Zn₂SeV₃O₈ (R3̄) / ML-r2SCAN+U (remark: without LO-TO splitting) / highest zone-center phonon: 748 cm⁻¹
Fr4MnCl6 (P4/m) / ML-r2SCAN+U+rVV10 / formation energy: -2.1 eV per atom
Na₃Y₃Hg₃TeS₁₁ (P1̄) / ML-DFT-HSE06 / electronic permittivity: 5.9
amorphous As69Al31 oxide / ML-DFT-HSE06 (remark: a learned potential made the glass) / estimated gap with tail states: 4.7 eV
As₀.₂₅Te₀.₇₅ glass / ML-r2SCAN with HSE06's shift (remark: a learned potential made the glass; this method failed a lab check) / estimated Tauc gap: 0.6 eV
NaAuSe₂ (C2/m) / ML-r2SCAN+rVV10 / formation energy: -0.6 eV per atom
Sr₄Mg₃Ge₂As₂Pt₃ (P6̄2m) / ML-DFT-r2SCAN / shear modulus: 33 GPa
Y₄RhAl (F4̄3m) / ML-DFT-r2SCAN / plasma frequency: 1.2 eV
I41/amd YVO4(100) on P-31m BaSb2O6(10-12), fit 3 / ML-r2SCAN+rVV10 with HSE06 band edges / valence offset (film less substrate): 0.2 eV
Cu₃Ta/a-ZrO₂ / ML-DFT-r2SCAN (remark: a learned potential made the glass) / unrelaxed work of separation: 1.6 J/m²
nickel (Ni) (Fm3̄m), isolated Ir solute atom / ML-DFT-r2SCAN / heat of solution from its element: 0.1 eV
CuAu₂TaTe₄ (I222) / ML-DFT-r2SCAN / bulk modulus: 20 GPa
Fd3̄m carbon(111) contacted by Im3̄m molybdenum(100) / ML-r2SCAN+rVV10 with HSE06 band edges (remark: this method failed a lab check) / electron barrier: 4.2 eV
MnGe₃S₈F₄₈(100) surface (C2/m), from the bulk band edges / ML-DFT-HSE06 / ionization energy: 9.2 eV
Sr₄Ta₈Ir₆AuS₂ (R3m) / ML-r2SCAN+rVV10 / estimated band gap: 0.0 eV
Ni(111) on YTaO4(010) (M′-fergusonite structure) / ML-r2SCAN+rVV10 with HSE06 band edges / electron barrier: 1.2 eV
ThGa2 (P6/mmm), (0001) surface / ML-DFT-r2SCAN / work function: 3.5 eV
Ag3TaS4 (P-43m) / ML-DFT-r2SCAN (remark: without LO-TO splitting) / highest zone-center phonon: 384 cm⁻¹
1L-MoSi₂N₄/niobium carbide (100) interface / ML-r2SCAN+rVV10 with HSE06 band edges (remark: this method failed a lab check) / electron barrier: 0.0 eV
YSr₂Nb₄O₈Te (P2₁/m), temperature: 300 / ML-DFT-r2SCAN / mean lattice thermal conductivity with one isotope of each element at 300 K by the Boltzmann equation in r2SCAN: 9 W/(m K)
amorphous Si86Al14 oxynitride with 66% N / ML-r2SCAN+rVV10 (remark: a learned potential made the glass) / formation energy: -1.7 eV/atom
Ag4LaS2 (C2/m) / ML-DFT-HSE06 / estimated band gap: 0.0 eV
RbAgMnBr4 (P21/m) / ML-r2SCAN+U+rVV10 / formation energy: -1.2 eV per atom
1L-antimonene/iridium(100) interface / ML-r2SCAN+rVV10 with HSE06 band edges (remark: this method failed a lab check) / electron barrier: 1.0 eV